Estimated by a model fitted to DFT

{"formula": "InP", "sg": "F-43m", "case": "W migration by the interstitial mechanism, zinc-blende, charge +6", "xc": "estimated r²SCAN", "migration barrier [eV]": 2.58}
{"formula": "wurtzite ZnO", "case": "diffusion of the Fe_{Zn}-v_{Zn} complex, -1 charge state", "xc": "ML-estimated HSE", "migration barrier [eV]": 1.25}